Surrogate-model predictions

At the surrogate r2SCAN+rVV10 level, cubic NiAl(110) deposited on orthorhombic InI(001) (remark: this method failed a lab check: work of separation) shows a work of separation of 0.7 J/m².

According to surrogate r2SCAN+rVV10, tetragonal Sn(100) deposited on hexagonal Hf3Al3C5(0001) has a work of separation of 2.2 J/m².

At the surrogate r2SCAN+rVV10 level, hexagonal Ti2AlC(0001) deposited on orthorhombic OsP2(010) (remark: this method failed a lab check: work of separation) shows a work of separation of 5.5 J/m².

At the surrogate r2SCAN+rVV10 level, Fe(110) on a MoO2(−101) substrate (remark: this method has passed no lab check, and failed one on pairs that react) shows a work of separation of 2.3 J/m².

According to surrogate r2SCAN+rVV10, monoclinic CuAl(001) deposited on cubic V3Ge(110) has a work of separation of 4.3 J/m².

According to surrogate r2SCAN+rVV10, antifluorite Rh2P(111) deposited on trigonal CaMg2As2(0001) (remark: this method failed a lab check: work of separation) has a work of separation of 1.4 J/m².

At the surrogate r2SCAN+rVV10 level, orthorhombic PtGe2(110) deposited on cubic TiN(100) shows a work of separation of 1.1 J/m².

According to surrogate r2SCAN+rVV10, delafossite PtCoO2(01-12) deposited on TaN(10-10) [P-6m2] has a work of separation of 2.4 J/m².

According to surrogate r2SCAN+rVV10, hexagonal AuSn(10-10) deposited on cubic RbCl(100) (remark: this method failed a lab check: work of separation) has a work of separation of 0.2 J/m².

At the surrogate r2SCAN+rVV10 level, tetragonal FePt(001) deposited on hexagonal VB2(10-11) shows a work of separation of 5 J/m².

According to surrogate r2SCAN+rVV10, MAX-phase Zr2InN(0001) deposited on β′-NbRu(111) has a work of separation of 4.5 J/m².

At the surrogate r2SCAN+rVV10 level, hexagonal PdTe(0001) deposited on cubic Fe(100) shows a work of separation of 2.7 J/m².

According to surrogate r2SCAN+rVV10, hexagonal GaN(10-10) deposited on α-BaCu2S2(100) has a work of separation of 1.5 J/m².

According to surrogate r2SCAN+rVV10, Cd(0001) on a Pd2Si(11−21) substrate (remark: this method has passed no lab check, and failed one on pairs that react) has a work of separation of 1.8 J/m².

According to surrogate r2SCAN+rVV10, B20 PdGa(110) deposited on cubic RhSi(100) has a work of separation of 2.7 J/m².

At the surrogate r2SCAN+rVV10 level, cubic SrHg(111) deposited on cubic Ni3Ge(111) shows a work of separation of 2 J/m².

According to surrogate r2SCAN+rVV10, monoclinic Ta2Se3(10-1) deposited on cubic SrF2(110) (remark: this method failed a lab check: work of separation) has a work of separation of 0.3 J/m².

At the surrogate r2SCAN+rVV10 level, hexagonal Zr5Si3(10-10) deposited on hexagonal Hf5Si3(10-10) shows a work of separation of 5 J/m².

According to surrogate r2SCAN+rVV10, Fm-3m InTe(110) on Pm-3m BaZrO3(110) (remark: this method failed a lab check: work of separation) has a work of separation of 1.1 J/m².

At the surrogate r2SCAN+rVV10 level, cubic BP(111)B deposited on orthorhombic AlInN2(010) [wurtzite (10-10)] shows a work of separation of 2.9 J/m².

According to surrogate r2SCAN+rVV10, monoclinic MoO2(010) deposited on tetragonal Na2HgO2(110) (remark: this method failed a lab check: work of separation) has a work of separation of 0.5 J/m².

At the surrogate r2SCAN+rVV10 level, α-V3S(110) deposited on C15 ScNi2(100) shows a work of separation of 3.1 J/m².

According to surrogate r2SCAN+rVV10, C15 PrMg2(100) deposited on cubic Ti2C(100) has a work of separation of 2.4 J/m².

According to surrogate r2SCAN+rVV10, monoclinic Y2SiO5(11-1) deposited on SnSe(100) [Pnma] has a work of separation of 0.6 J/m².